Estimated by a model fitted to DFT

Calculations on the Ag-Sb pair (AgSi–SbSi) in Si (silicon) with estimated HSE06 hybrid DFT yield a binding energy (positive if they attract) (Ag_Si(0) + Sb_Si(+1) → Ag_Si–Sb_Si(+1)) of 0.32 eV.
With ML-predicted HSE06 hybrid DFT, we obtain for the Cl-Ga pair (ClO–GaLa) in hexagonal lanthanum oxide a binding energy (positive if they attract) (Cl_O(+1) + Ga_La(-2) → Cl_O–Ga_La(-1)) of 1.18 eV.
Calculations on the Lu-Na pair (LuGe–NaGe) in rutile germanium dioxide (space group P4_2/mnm) with ML-HSE06 hybrid DFT yield a binding energy (positive if they attract) (Lu_Ge(0) + Na_Ge(0) → Lu_Ge–Na_Ge(0)) of 1.44 eV.
Calculations on the Si-Zr pair (SiO–ZrAl) in alpha-alumina (space group R-3c) with ML-estimated HSE06 hybrid DFT yield a binding energy (positive if they attract) (Si_O(-1) + Zr_Al(+1) → Si_O–Zr_Al(0)) of 1.39 eV.
With ML-HSE06 hybrid DFT, we obtain for the In-Nb pair (InZr–NbZr) in monoclinic zirconia (space group P2_1/c) (remark: shallow levels aren't counted) a transition level above valence band (+1/0) of 0.41 eV.
With surrogate r2SCAN meta-GGA, we obtain for N_i diffusion in ZnO (zinc oxide) (q = -1) a migration barrier of 1.7 eV.
Calculations on the As-Cr pair (As_C–Cr_i) in 4H-silicon carbide (space group P6_3mc) with surrogate HSE06 hybrid DFT (remark: shallow levels aren't counted) yield a transition level above valence band (+3/+2) of 0.57 eV.
With ML-estimated HSE06 hybrid DFT, we obtain for the As-Si pair (AsIn–SiIn) in InP (indium phosphide) a binding energy (positive if they attract) (Fermi level at mid-gap) of -0.04 eV.
With ML-estimated HSE06 hybrid DFT, we obtain for Mn on Al's site next to Sn on Al's site in wurtzite AlN (space group P63mc) (remark: shallow levels aren't counted) a transition level above valence band (+1/0) of 1.78 eV.
With ML-estimated HSE06 hybrid DFT, we obtain for the I-In pair (IO–InHf) in monoclinic hafnium oxide (space group P2_1/c) a binding energy (positive if they attract) (between neutral defects) of 5.57 eV.
Calculations on the Lu-vacancy pair (LuGa–VGa) in GaAs (gallium arsenide) with ML-estimated HSE06 hybrid DFT yield a binding energy (positive if they attract) (between neutral defects) of 0.32 eV.
With ML-predicted HSE06 hybrid DFT, we obtain for Si on Al's site next to interstitial Cl in rhombohedral LaAlO3 (space group R-3c) (remark: shallow levels aren't counted) a transition level above valence band (+3/+2) of 0.18 eV.
Calculations on the Cd-O pair (CdSi–ON) in Si2N2O (disilicon dinitride oxide) (space group Cmc2_1) with ML-HSE06 hybrid DFT (remark: shallow levels aren't counted) yield a transition level above valence band (0/-1) of 1.27 eV.
Calculations on Mg on In's site next to interstitial O in bixbyite In2O3 (space group Ia-3) with estimated HSE06 hybrid DFT (remark: shallow levels aren't counted) yield a transition level above valence band (0/-1) of 1.71 eV.
With estimated HSE06 hybrid DFT, we obtain for the Ba-vacancy pair (BaGa–VGa) in monoclinic gallium oxide a binding energy (positive if they attract) (between neutral defects) of 2.66 eV.
With ML-estimated HSE06 hybrid DFT, we obtain for the Ga-N pair (GaSi–NO) in zircon (ZrSiO4) a binding energy (positive if they attract) (Fermi level at the valence band's top) of 2.11 eV.
Calculations on the Ta-Li pair (Ta_Ga–Li_i) in GaN (gallium nitride) with ML-HSE06 hybrid DFT yield a binding energy (positive if they attract) (Ta_Ga(+1) + Li_i(+1) → Ta_Ga–Li_i(+2)) of -0.3 eV.
Calculations on the S-Li pair (S_Si–Li_i) in zincblende SiGe (an ordered alloy) with ML-predicted HSE06 hybrid DFT (remark: shallow levels aren't counted) yield a transition level above valence band (0/-1) of 1.05 eV.
With ML-predicted HSE06 hybrid DFT, we obtain for the Hf-Y pair (HfSn–YSn) in rutile tin dioxide (space group P4_2/mnm) a binding energy (positive if they attract) (Hf_Sn(0) + Y_Sn(-1) → Hf_Sn–Y_Sn(-1)) of 0.18 eV.
With surrogate HSE06 hybrid DFT, we obtain for the Ag-As pair (AgSi–AsSi) in α-quartz silica a binding energy (positive if they attract) (Ag_Si(-2) + As_Si(+1) → Ag_Si–As_Si(-1)) of 2.36 eV.
Calculations on the C-Si pair (CO–SiHf) in zircon-type hafnium silicate with ML-HSE06 hybrid DFT (remark: shallow levels aren't counted) yield a transition level below conduction band (+4/+2) of 4.83 eV.
Calculations on the B-Sr pair (BCe–SrCe) in ceria (CeO2) (space group Fm-3m) with ML-estimated HSE06 hybrid DFT (remark: shallow levels aren't counted) yield a transition level below conduction band (-2/-3) of 2.09 eV.
With surrogate HSE06 hybrid DFT, we obtain for the Sb-Na pair (Sb_Ge–Na_i) in Ge (germanium) a binding energy (positive if they attract) (Fermi level at the conduction band's bottom) of -0.03 eV.